Q: What does ML-r2SCAN+U and HSE06 give for MnO₆SSr (space group P312, No. 149)?
A: The largest longitudinal g is 22 mV m/N.